Surrogate-model predictions

We ran ML-estimated HSE06 hybrid DFT on Ge on Al's site next to interstitial Be in α-Al2O3 [R-3c] (remark: shallow levels aren't counted) and found that its (1-/3-) level relative to the valence band maximum is 7.65 eV.
When the N_O–Zn_Hf center in ordered Hf0.5Zr0.5O2 [Pc] (ordered mixed crystal) is calculated with estimated HSE06 hybrid DFT (remark: shallow levels aren't counted), the (1-/3-) level relative to the valence band maximum is 2.55 eV.
We ran ML-estimated HSE06 hybrid DFT on Cu on Hf's site next to Sr on Hf's site in monoclinic HfO2 [P21/c] (remark: shallow levels aren't counted) and found that its (1+/0) level relative to the valence band maximum is 0.35 eV.
We ran ML-HSE06 hybrid DFT on the Ga_C–Na_i center in diamond (C) (remark: shallow levels aren't counted) and found that its (1+/0) level relative to the valence band maximum is 0.33 eV.
When the Hf_Zr–Fe_i center in monoclinic ZrO2 is calculated with ML-HSE06 hybrid DFT (remark: shallow levels aren't counted), the (1-/2-) level relative to the valence band maximum is 5.09 eV.
When the Mo_Si–C_i center in Si is calculated with ML-HSE06 hybrid DFT (remark: shallow levels aren't counted), the (1+/0) level relative to the valence band maximum is 0.56 eV.